{"compound": "amorphous silicon aluminum tantalum oxide (Si₀.₃₆Al₀.₃₆Ta₀.₂₈O₁.₉₆)", "method": "ML-r2SCAN", "remark": "a learned potential made the glass", "predicted gap with tail states [eV]": 3.78}
{"compound": "Y2Sn3Te6", "space_group": "Cmmm", "method": "ML-r2SCAN+rVV10", "remark": "without LO-TO splitting", "highest Γ-point phonon frequency [cm⁻¹]": 163}
{"compound": "cubic Zr₇Ta₂N₉", "space_group": "Fm3̄m, no. 225", "method": "ML-r2SCAN", "formation energy per atom [eV/atom]": -1.73}
{"compound": "monoclinic Hf₂MoO₇", "space_group": "P2₁/c, no. 14", "method": "ML-r2SCAN+rVV10", "bulk modulus K [GPa]": 94}
{"compound": "amorphous BAlSiON (23.2 at.% B, 14.1 at.% Al, 4.2 at.% Si, 46.8 at.% O and 11.7 at.% N)", "method": "ML-r2SCAN", "remark": "a learned potential made the glass", "total dielectric constant (electronic + ionic)": 5.55}
{"compound": "single-layer MoSe₂ in contact with MoSi₂(110)", "method": "ML-r2SCAN+rVV10 with HSE06 band edges", "remark": "this method failed a lab check", "Ec − EF at the interface [eV]": 0.55}
{"compound": "orthorhombic K₂TeAs", "space_group": "Cmcm, no. 63", "method": "ML-r2SCAN+rVV10", "formation energy per atom [eV/atom]": -0.76}
{"compound": "HgₓMg₁₋ₓTe (x = 0.0625)/InₓAl₁₋ₓSb (x = 0.8125) heterojunction, strained to InP₀.₄₃₇₅Sb₀.₅₆₂₅ (001)", "method": "ML-HSE06 with spin–orbit coupling", "remark": "this method failed a lab check", "VBM of Hg₀.₀₆₂₅Mg₀.₉₃₇₅Te relative to In₀.₈₁₂₅Al₀.₁₈₇₅Sb [eV]": -1.37}
{"compound": "amorphous Te-As-Se (34 at.% As and 24 at.% Se, balance Te)", "method": "ML-r2SCAN+rVV10", "remark": "a learned potential made the glass", "per-atom formation energy [eV/atom]": 0.07}
{"compound": "monoclinic Rb₄Rh₁₅S₂₁", "space_group": "Cm, no. 8", "method": "ML-r2SCAN", "G [GPa]": 26.8}
{"compound": "Mo3Ag2Si5", "space_group": "Pmmn", "system": "(011) surface", "method": "ML-r2SCAN", "CO adsorption energy (r2SCAN) [eV]": -1.70}
{"compound": "amorphous Si-Y-Al-O (cation ratio Si:Y:Al = 80:13:7)", "method": "ML-r2SCAN", "remark": "a learned potential made the glass", "ΔE_form [eV/atom]": -3.03}
{"compound": "monoclinic Zn₄Bi₂Si₇", "space_group": "C2/m, no. 12", "method": "ML-r2SCAN", "intraband plasma frequency [eV]": 3.24}
{"compound": "tetragonal Sr₂Ag₂CdO₂Se₂", "space_group": "I4/mmm, no. 139", "method": "ML-r2SCAN+rVV10", "predicted energy gap [eV]": 0.66}
{"compound": "monoclinic Pd₃Te₄", "space_group": "C2/m, no. 12", "method": "ML-LDA", "formation energy per atom [eV/atom]": -0.33}
{"compound": "orthorhombic NH₄PO₂F₂", "space_group": "Pnma, no. 62", "method": "ML-r2SCAN", "high-frequency dielectric constant ε∞ (r2SCAN)": 2.14}